Estimates from a network trained on simulations for known or invented materials.

We ran ML-r2SCAN on Sr2Ni16Al(10-17) surface (space group R3m, no. 160) and found that its surface energy is 1.66 J/m2.
When BaCu3GaS4 (space group P3221, no. 154) is calculated with ML-r2SCAN, the electronic permittivity by r2SCAN is 7.24.
When amorphous Si0.54Al0.37La0.09O1.77 is calculated with ML-HSE06 (remark: a learned potential made the glass), the estimated gap with tail states is 5.63 eV.
When In0.125Al0.875N/Al0.0625Ga0.9375N on AlN(0001) is calculated with ML-HSE06 + spin-orbit coupling (remark: this method failed a lab check), the hole barrier from the first layer into the second is -0.47 eV.
When Ba3CaMg2Te2O12 (space group P-1, no. 2) is calculated with ML-r2SCAN+rVV10, the estimated band gap is 3.36 eV.
When the interface of Sr0.5Pb0.5Hf0.25Ti0.75O3 with PbTiO3, strained to PbHf0.75Sn0.25O3 (001) is calculated with an ML model of a dielectric-dependent hybrid + spin-orbit coupling (remark: this method failed a lab check), the electron barrier from the first layer into the second is -0.21 eV.
When a dilute Cu impurity in bcc elemental tantalum is calculated with ML-r2SCAN, the heat of solution from its element is 0.69 eV.
When the neutral C vacancy (V_{C}) in HfGa2Co2C4 (space group Pmm2, no. 25) (in the carbon-rich limit) is calculated with ML-r2SCAN, the defect formation energy is 0.16 eV.
We ran ML-r2SCAN on amorphous P0.59Zr0.19Al0.14Lu0.08O2.19 (remark: a learned potential made the glass) and found that its static dielectric constant is 7.00.
We ran ML-RPBE on TiGeRh2(221) surface (space group P4/mmm, no. 123) and found that its adsorption energy of C by RPBE is 2.26 eV.
When amorphous Sc0.4Al0.38Ta0.22O1.72 is calculated with an ML model of a learned potential, the density is 4.78 g/cm³.
When InAs0.375P0.625/InAs0.25P0.75 on InAs(001) is calculated with ML-HSE06 + spin-orbit coupling (remark: this method failed a lab check), the hole barrier from the first layer into the second is 0.03 eV.